Machine-learning estimates, not calculations

1. monoclinic HfO2, interstitial F next to interstitial Fe: ML-estimated HSE06 neutral-state association energy 2.9 eV
2. alpha-Al2O3 [R-3c], Se on O's site next to interstitial O: ML-predicted HSE06 binding energy when E_F lies at mid-gap 0.74 eV
3. α-quartz SiO2, single Zn atom replacing Si immediately neighbouring one Be atom in place of a host Si atom: ML-predicted HSE06 (remark: shallow levels aren't counted) depth of the -2/-3 level below the CBM 3.41 eV
4. β-Ga2O3 [C2/m], nearest-neighbor pair of Lu on the Ga site and As on the Ga site: surrogate HSE06 binding energy with the Fermi level at the conduction band's bottom 0.16 eV
5. SiC [F-43m], substitutional As on the C sublattice diffusing with a C vacancy [+2], 3C: ML-predicted HSE06 diffusion barrier 5.46 eV
6. monoclinic ZrO2 [P21/c], nearest-neighbor pair of interstitial Na and substitutional Al on the Zr sublattice: ML-predicted HSE06 binding energy at E_F = mid-gap 0.98 eV